Surrogate-model predictions

4H-SiC (P6$_3$mc), pair made of an Y substitutional on Si and a Ga substitutional on Si (Y$_{Si}$–Ga$_{Si}$) by ML-estimated HSE06 → binding energy of the complex for Ga$_{Si}$′ + Y$_{Si}$′ ⇌ (Ga$_{Si}$–Y$_{Si}$)′′ (positive if bound) -0.48 eV
AlN, pair made of a N interstitial and a La substitutional on Al (N$_{i}$–La$_{Al}$) by surrogate HSE06 → binding energy of the complex for La$_{Al}^{×}$ + N$_{i}$′′′ ⇌ (La$_{Al}$–N$_{i}$)′′′ (positive if bound) 0.8 eV
wurtzite ZnO (P63mc), Sb on Zn's site next to interstitial vanadium (V, which isn't a vacancy) by surrogate HSE06 → binding energy of the complex for Sb$_{Zn}^{•}$ + vanadium$_{i}^{•}$ ⇌ (Sb$_{Zn}$–vanadium$_{i}$)$^{••}$ (positive if bound) -0.05 eV
Ge, pair made of a H interstitial and substitutional Pd (H$_{i}$–Pd$_{Ge}$) by ML-HSE06 → binding energy of the complex for Pd$_{Ge}$′ + H$_{i}^{•}$ ⇌ (Pd$_{Ge}$–H$_{i}$)$^{×}$ (positive if bound) 1.25 eV
Si, pair made of a Na interstitial and a Mn interstitial (Na$_{i}$–Mn$_{i}$) by ML-estimated HSE06 → binding energy of the complex for Mn$_{i}^{×}$ + Na$_{i}^{•}$ + e⁻ ⇌ (Mn$_{i}$–Na$_{i}$)$^{×}$ (positive if bound) 0.35 eV
alpha-quartz SiO$_2$, pair made of a C interstitial and a N substitutional on O (C$_{i}$–N$_{O}$) by ML-HSE06 → binding energy of the complex for N$_{O}$′ + C$_{i}^{×}$ ⇌ (N$_{O}$–C$_{i}$)′ (positive if bound) 1.4 eV
monoclinic HfO$_2$, pair made of a Ti substitutional on Hf and a Se substitutional on O (Ti$_{Hf}$–Se$_{O}$) by ML-HSE06 → binding energy of the complex for n-type limit, E$_F$ = E$_c$ (positive if bound) 0.7 eV
α-Al2O3 (R-3c), Mn on Al's site next to Sc on Al's site by ML-predicted HSE06 → binding energy of the complex for Mn$_{Al}^{×}$ + Sc$_{Al}^{×}$ ⇌ (Mn$_{Al}$–Sc$_{Al}$)$^{×}$ (positive if bound) 0.22 eV
CuAu-I ordered GaInAs$_2$, pair made of a Na substitutional on Ga and a N substitutional on As (Na$_{Ga}$–N$_{As}$), ordered alloy by surrogate HSE06 → binding energy of the complex for N$_{As}^{×}$ + Na$_{Ga}$′ ⇌ (N$_{As}$–Na$_{Ga}$)′ (positive if bound) 0.93 eV
monoclinic ZrO2 (P21/c), S on O's site next to interstitial Li by ML-HSE06 → binding energy of the complex for neutral defects (positive if bound) 0.27 eV
beta-Ga$_2$O$_3$, pair made of a N interstitial and a Hf substitutional on Ga (N$_{i}$–Hf$_{Ga}$) by ML-estimated HSE06 → binding energy of the complex for Hf$_{Ga}^{•}$ + N$_{i}^{×}$ ⇌ (Hf$_{Ga}$–N$_{i}$)$^{•}$ (positive if bound) 0.18 eV
rhombohedral LaAlO3 (R-3c), Ti on La's site next to a vacancy of O by ML-HSE06 → binding energy of the complex for Ti$_{La}^{•}$ + V$_{O}^{••}$ ⇌ (Ti$_{La}$–V$_{O}$)$^{•••}$ (positive if bound) 0.37 eV
2H-MoS$_2$ (P6$_3$/mmc), pair made of a Fe substitutional on Mo and a C substitutional on S (Fe$_{Mo}$–C$_{S}$) by estimated HSE06 → binding energy of the complex for C$_{S}$′ + Fe$_{Mo}^{×}$ ⇌ (C$_{S}$–Fe$_{Mo}$)′ (positive if bound) 0.04 eV
bixbyite In$_2$O$_3$ (Ia$\bar{3}$), pair made of a H interstitial and a Cu interstitial (H$_{i}$–Cu$_{i}$) by ML-estimated HSE06 → binding energy of the complex for E$_F$ = E$_v$ + E$_g$/2 (positive if bound) -0.29 eV
ZnGaInO$_4$ (P2/m), pair made of a Zr substitutional on Ga and an Y substitutional on Zn (Zr$_{Ga}$–Y$_{Zn}$), ordered alloy by estimated HSE06 → binding energy of the complex for Y$_{Zn}^{•}$ + Zr$_{Ga}^{•}$ ⇌ (Y$_{Zn}$–Zr$_{Ga}$)$^{••}$ (positive if bound) -0.15 eV
tetragonal SnO, pair made of a Mn interstitial and a N substitutional on O (Mn$_{i}$–N$_{O}$) by ML-estimated HSE06 → binding energy of the complex for N$_{O}$′ + Mn$_{i}^{•••}$ ⇌ (N$_{O}$–Mn$_{i}$)$^{••}$ (positive if bound) 1.2 eV